# Surrogate-model predictions (not simulated directly)

We ran ML-r2SCAN on Y6TeO12 (space group #148) and found that its elastic constant (C12) is 112 GPa.

We ran ML-r2SCAN on Nb4VRu5 (space group P-3) and found that its elastic constant (C12) is 193 GPa.

When Fe3Zn2Pd2 (space group #71) is calculated with ML-r2SCAN, the elastic constant (C12) is 137 GPa.

We ran ML-r²SCAN+U on CsFeBP2O8(OGe) (space group #14) and found that its elastic constant (C12) is 32 GPa.

When MnCr2O8 (space group P-3) is calculated with ML-r²SCAN+U+rVV10, the elastic constant (C12) is 17 GPa.

We ran ML-r2SCAN on Mg2Zn3Ga (space group R-3m) and found that its elastic constant (C12) is 49 GPa.

When Ba2MgB2S6 (space group #74) is calculated with ML-r2SCAN, the elastic constant (C12) is 34 GPa.

When VSbS4 (space group #139) is calculated with ML-r²SCAN+rVV10, the elastic constant (C12) is 17 GPa.

When Sr2SbF6 (space group C2/m) is calculated with ML-r²SCAN+rVV10, the elastic constant (C12) is 40 GPa.

When CaPd2GeGa (space group #129) is calculated with ML-r2SCAN, the elastic constant (C12) is 66 GPa.

When CrGaOsRu (space group P-6m2) is calculated with ML-r2SCAN, the elastic constant (C12) is 177 GPa.

When Sr2Ru5Ga4 (space group Fmmm) is calculated with ML-r2SCAN, the elastic constant (C12) is 78 GPa.